Learned estimates of DFT results for materials that may not exist (not first-principles results):

Ba₅NbP₅ [Pbcm], Ba diffusion via vacancies, ion charge: 2, path: the easiest by ML-HSE06 on a learned potential's paths -> migration barrier 0.8 eV
GaTe [P6₃/mmc], interstitial Ga diffusion, path: the easiest by ML-r2SCAN+rVV10 on a learned potential's paths -> migration barrier 0.4 eV
Ca₃GeO [Imma], interstitial Ca diffusion, ion charge: 2, path: the easiest by ML-HSE06 on a learned potential's paths -> migration barrier 0.2 eV
chalcopyrite CdSiSb₂, interstitial Cd diffusion, ion charge: 3, path: the easiest by ML-r2SCAN on a learned potential's paths -> migration barrier 0.3 eV
Na2TaNbO6 [R3], Na migration by the interstitial mechanism, charge: 1, path: the easiest by ML-HSE06 on a learned potential's paths -> migration barrier 0.5 eV
IrCu₇ [Fm3̄m], Cu diffusion via vacancies, path: the easiest by ML-r2SCAN on a learned potential's paths -> migration barrier 0.8 eV
Y₅Sn₆ [Cmmm], interstitial Sn diffusion, path: the easiest by ML-r2SCAN on a learned potential's paths -> migration barrier 0.4 eV
Ca2ZnO3 [C2/c], O migration by the vacancy mechanism, charge: -2, path: the easiest by ML-r2SCAN on a learned potential's paths -> migration barrier 0.7 eV
La₃MnFeSe₇ [P6₃], interstitial Se diffusion, path: the easiest by ML-r2SCAN+rVV10 on a learned potential's paths -> migration barrier 0.3 eV
BeMoO4 [P2/c], Be migration by the vacancy mechanism, charge: 2, path: the easiest by ML-HSE06 on a learned potential's paths -> migration barrier 1.6 eV
Ni₂₁Bi₂B₁₁ [P6₃mc], Ni diffusion via vacancies, path: the easiest by ML-r2SCAN on a learned potential's paths -> migration barrier 1.5 eV
AgMgAsS3 [Fmmm], As migration by the vacancy mechanism, charge: 2, path: the easiest by ML-r2SCAN+rVV10 on a learned potential's paths -> migration barrier 1.0 eV
La₃O₄(NO₃) [Cmmm], O diffusion via vacancies, ion charge: -2, path: the easiest by ML-r2SCAN on a learned potential's paths -> migration barrier 0.7 eV
In6WO12 [R-3], In migration by the vacancy mechanism, charge: 3, path: the easiest by ML-r2SCAN on a learned potential's paths -> migration barrier 1.9 eV
Li5BiS4 [Immm], Li migration by the vacancy mechanism, charge: 1, path: the easiest by ML-r2SCAN on a learned potential's paths -> migration barrier 0.5 eV
Bi2O3 [Ia-3], Bi migration by the interstitial mechanism, charge: 3, path: the easiest by ML-HSE06 on a learned potential's paths -> migration barrier 0.7 eV